Machine-learning estimates, not calculations

When Hf incorporated on the Si sublattice next to Zr incorporated on the Si sublattice in β-Si3N4 is calculated with ML-estimated HSE06 hybrid DFT, the binding energy Eb (p-type limit, EF = Ev, > 0 is attractive) is 0.06 eV. When Cl incorporated on the O sublattice next to P incorporated on the O sublattice in monoclinic Ga2O3 is calculated with ML-predicted HSE06 hybrid DFT, the binding energy Eb (Cl_O• + P_O•••• → (Cl_O–P_O)•••••, > 0 is attractive) is -0.87 eV. We ran ML-predicted HSE06 hybrid DFT on Y incorporated on the Zr sublattice next to a Zr-on-O antisite defect in ordered Hf0.5Zr0.5O2 in #7 (an ordered alloy) and found that its binding energy Eb (neutral pair from neutral constituents, > 0 is attractive) is 3.62 eV. When Al incorporated on the Zn sublattice next to W incorporated on the Zn sublattice in sphalerite ZnTe is calculated with estimated HSE06 hybrid DFT, the binding energy Eb (n-type limit, EF = Ec, > 0 is attractive) is 0.4 eV. We ran estimated HSE06 hybrid DFT on As incorporated on the Zn sublattice next to Cu incorporated on the Zn sublattice in zincite (ZnO) and found that its binding energy Eb (p-type limit, EF = Ev, > 0 is attractive) is 0 eV. When N incorporated on the O sublattice next to an O self-interstitial in low quartz (SiO2) is calculated with ML-predicted HSE06 hybrid DFT, the binding energy Eb (N_O• + O_i× → (N_O–O_i)•, > 0 is attractive) is 2.53 eV. We ran ML-HSE06 hybrid DFT on C on S's site next to Sn on W's site in 2H-WS2 in P63/mmc and found that its binding energy Eb (p-type limit, EF = Ev, > 0 is attractive) is 0.23 eV. We ran ML-predicted HSE06 hybrid DFT on Ga incorporated on the Al sublattice next to S incorporated on the O sublattice in alpha-Al2O3 in #167 and found that its binding energy Eb (neutral pair from neutral constituents, > 0 is attractive) is 0.31 eV. When Bi incorporated on the C sublattice next to Ge incorporated on the Si sublattice in 3C-SiC is calculated with ML-estimated HSE06 hybrid DFT, the binding energy Eb (Bi_C•• + Ge_Si× → (Bi_C–Ge_Si)••, > 0 is attractive) is -0.07 eV. When Ba incorporated on the Al sublattice next to Be incorporated on the Al sublattice in 2H-AlN is calculated with ML-predicted HSE06 hybrid DFT, the binding energy Eb (neutral pair from neutral constituents, > 0 is attractive) is 1.49 eV. When Nb on Hf's site next to interstitial Ni in monoclinic HfO2 in P21/c is calculated with ML-estimated HSE06 hybrid DFT, the binding energy Eb (Nb_Hf′ + Ni_i× → (Nb_Hf–Ni_i)′, > 0 is attractive) is 0.48 eV. When Sn incorporated on the Ga sublattice next to the Li interstitial in wurtzite GaN is calculated with ML-estimated HSE06 hybrid DFT, the binding energy Eb (Sn_Ga• + Li_i• + 2 e⁻ → (Sn_Ga–Li_i)×, > 0 is attractive) is -0.13 eV. When Mo incorporated on the In sublattice next to the K interstitial in cubic In2O3 is calculated with ML-predicted HSE06 hybrid DFT, the binding energy Eb (Mo_In•• + K_i• → (Mo_In–K_i)•••, > 0 is attractive) is -0.64 eV. When S on Si's site next to interstitial Cr in diamond cubic Si in Fd-3m is calculated with surrogate HSE06 hybrid DFT, the binding energy Eb (S_Si× + Cr_i• → (S_Si–Cr_i)•, > 0 is attractive) is 1.23 eV. We ran ML-predicted HSE06 hybrid DFT on Lu incorporated on the Zn sublattice next to a Ga vacancy in InGaZnO4 in #10 (an ordered alloy) and found that its binding energy Eb (EF = Ev + Eg/2, > 0 is attractive) is 0.94 eV. When Al incorporated on the Mg sublattice next to the C interstitial in rock salt MgO is calculated with estimated HSE06 hybrid DFT, the binding energy Eb (neutral pair from neutral constituents, > 0 is attractive) is 2.88 eV. We ran estimated HSE06 hybrid DFT on substitutional In next to the Cu interstitial in Ge-I and found that its binding energy Eb (n-type limit, EF = Ec, > 0 is attractive) is 0.37 eV. When Au incorporated on the Ge sublattice next to In incorporated on the Si sublattice in zinc blende Si0.5Ge0.5 (an ordered alloy) is calculated with estimated HSE06 hybrid DFT, the binding energy Eb (neutral pair from neutral constituents, > 0 is attractive) is 0.94 eV. When Sn incorporated on the Ti sublattice next to the H interstitial in rutile TiO2 in #136 is calculated with ML-predicted HSE06 hybrid DFT, the binding energy Eb (Sn_Ti× + H_i• → (Sn_Ti–H_i)•, > 0 is attractive) is -0.05 eV. When a Se-on-W antisite defect next to a Se vacancy in 2H-WSe2 in #194 is calculated with estimated HSE06 hybrid DFT, the binding energy Eb (Se_W′ + V_Se′ → (Se_W–V_Se)′′, > 0 is attractive) is 0.78 eV. We ran ML-estimated HSE06 hybrid DFT on Cl on O's site next to Mo on La's site in hexagonal La2O3 in P-3m1 and found that its binding energy Eb (Cl_O• + Mo_La′′′ → (Cl_O–Mo_La)′′, > 0 is attractive) is 1.56 eV. We ran ML-predicted HSE06 hybrid DFT on substitutional W next to the F interstitial in diamond (C) and found that its binding energy Eb (W_C• + F_i′ → (W_C–F_i)×, > 0 is attractive) is 2.12 eV. When As on S's site next to interstitial K in 2H-MoS2 in P63/mmc is calculated with ML-predicted HSE06 hybrid DFT, the binding energy Eb (As_S′ + K_i• → (As_S–K_i)×, > 0 is attractive) is 0.51 eV. We ran estimated HSE06 hybrid DFT on Ge incorporated on the Ga sublattice next to the Na interstitial in zinc blende GaAs and found that its binding energy Eb (neutral pair from neutral constituents, > 0 is attractive) is -0.03 eV.